Estimates for ideal, clean interfaces

## tetragonal ScVO4(100)/trigonal AgScSe2(10-10) interface
ML-r²SCAN+rVV10 results
work of separation (WoS): 0.4 J/m2

## Cmc21 Cs2S3(010) on R-3 BiI3(01-12)
ML-r²SCAN+rVV10 results
work of separation (WoS): 0.5 J/m2

## tetragonal V8N(110)/cubic GaSb(100) interface
ML-r²SCAN+rVV10 results
remark: this method failed a lab check: work of separation
work of separation (WoS): 3.3 J/m2

## Cmc21 ZrGeTe4(010) on R3m BaTiO3(11-20)
ML-r²SCAN+rVV10 results
work of separation (WoS): 0.4 J/m2

## hexagonal Sm(0001)/monoclinic Nb6C5(11-1) interface
ML-r²SCAN+rVV10 results
work of separation (WoS): 3.3 J/m2

## P63/mmc Ru(0001) on F-43m ZnSe(100)
ML-r²SCAN+rVV10 results
remark: this method failed a lab check: work of separation
work of separation (WoS): 2.1 J/m2

## RuAl(110)/α-silicon nitride-type Si3N4(0001)
ML-r²SCAN+rVV10 results
remark: this method failed its lab check
interfacial cleavage energy: 2.2 J/m2

## delafossite PtCoO2(0001)/trigonal CaMg2Sb2(0001) interface
ML-r²SCAN+rVV10 results
remark: this method failed a lab check: work of separation
work of separation (WoS): 2.9 J/m2

## cubic HfB12(100)/tetragonal AgYTe2(001) interface
ML-r²SCAN+rVV10 results
remark: this method failed a lab check: work of separation
work of separation (WoS): 1.4 J/m2

## Pnma BaI2(100) on P4/nmm CaHCl(001)
ML-r²SCAN+rVV10 results
work of separation (WoS): 0.2 J/m2

## P213 PdGa(110) on P212121 Ag2GeO3(001)
ML-r²SCAN+rVV10 results
remark: this method failed a lab check: work of separation
work of separation (WoS): 2.2 J/m2

## NaCl-type LiI(111)/cubic CuI(111)A interface
ML-r²SCAN+rVV10 results
work of separation (WoS): 0.6 J/m2

## CoAl(110) on LaAlO3(10−10) (rhombohedral perovskite structure)
ML-r²SCAN+rVV10 results
remark: this method failed a lab check: a work of adhesion's change between two substrates
interfacial cleavage energy: 1.1 J/m2

## orthorhombic As2O5(101)/trigonal SrMg2Bi2(0001) interface
ML-r²SCAN+rVV10 results
work of separation (WoS): 2.2 J/m2

## rhombohedral Ti8C5(01-15)/tetragonal FePd(001) interface
ML-r²SCAN+rVV10 results
work of separation (WoS): 4.5 J/m2

## P6/mmm ZrB2(11-20) on I-42m Cu2CdSnS4(001)
ML-r²SCAN+rVV10 results
remark: this method failed a lab check: work of separation
work of separation (WoS): 2.1 J/m2